According to ML-r²SCAN+U and HSE06, lithium iron arsenate (Cmcm) has a static relative permittivity of 9.1.
At the ML-r²SCAN level, AuLiS (Fddd) shows a static relative permittivity of 10.5.
At the ML-r²SCAN and r²SCAN+rVV10 level, InGeS3 (P-31m) shows a static relative permittivity of 11.4.
According to ML-r²SCAN and r²SCAN+rVV10, KPd12Rb7Se16 (R3) has a static relative permittivity of 11.4.
According to ML-r²SCAN and HSE06, Al2Mo3O12 (R-3c) has a static relative permittivity of 6.09.
At the ML-r²SCAN, with HSE06's ε∞ level, Ba4P2O (Cmce) shows a static relative permittivity of 35.9.
At the ML-r²SCAN and r²SCAN+rVV10 level, Cs2FeSe4 (C2/m) shows a static relative permittivity of 8.0.
At the ML-r²SCAN level, AgMg2O8P2 (P21) shows a static relative permittivity of 7.4.
According to ML-r²SCAN, O11P6Sr2 (P1) has a static relative permittivity of 7.5.
At the ML-r²SCANh level, MnO6Sr2Ti (Fm-3m) shows a static relative permittivity of 54.8.
At the ML-r²SCANh level, Mo2O9PrSb (C2/c) shows a static relative permittivity of 10.0.
At the ML-r²SCAN level, Cl2Gd4Mg10O23 (P222) shows a static relative permittivity of 11.6.
According to ML-r²SCAN and HSE06, Na2NiSe2 (Ibam) has a static relative permittivity of 10.5.
At the ML-r²SCANh level, Cd2SiO4 (Pbca) shows a static relative permittivity of 9.9.
At the ML-HSE level, RbClO4 (I41/a) shows a static relative permittivity of 5.16.
At the ML-r²SCAN level, NbO6PrSr2 (P21/c) shows a static relative permittivity of 36.4.
At the ML-r²SCAN and r²SCAN+rVV10 level, CaPd2Se12Th5Tl2 (Cc) shows a static relative permittivity of 23.3.
At the ML-r²SCAN and r²SCAN+rVV10 level, TbSb3Se6 (P-4m2) shows a static relative permittivity of 60.3.
According to ML-r²SCAN+U and HSE06, Tl2Ni2AsO6 (P21/c) has a static relative permittivity of 18.0.
According to ML-r²SCAN+U and HSE06, magnesium metasilicate (P21/c) has a static relative permittivity of 6.7.
At the ML-r²SCAN level, GaLiO6SnTi (P1) shows a static relative permittivity of 18.6.
At the ML-r²SCAN level, Cs7LiO3Rb2Te2 (Pnnm) shows a static relative permittivity of 10.2.
According to ML-r²SCAN, CrGa4NbO20Pt5 (P2/m) has a static relative permittivity of 16.2.
At the ML-r²SCAN level, Ge2O6Sn (P-31m) shows a static relative permittivity of 12.6.
According to ML-r²SCAN+U and HSE06, Co4Cr2O12PdTi2 (P-1) has a static relative permittivity of 13.4.
At the ML-r²SCAN+U and HSE06 level, Cs3VF8 (P63mc) shows a static relative permittivity of 7.3.
According to ML-r²SCAN and HSE06, Be2F7Ir (Cmm2) has a static relative permittivity of 3.81.
According to ML-r²SCAN+rVV10, Hf4Fe4Tc3Sb4Ru (P1) has a static relative permittivity of 36.0.
At the ML-r²SCAN level, potassium erbium tungstate (Pm) shows a static relative permittivity of 12.9.
At the ML-r²SCAN level, niobium oxyphosphate (C2) shows a static relative permittivity of 14.5.
At the ML-HSEsol level, Mg3CdO4 (P-43m) shows a static relative permittivity of 6.44.
According to ML-r²SCANh, scheelite-type bismuth arsenate has a static relative permittivity of 37.7.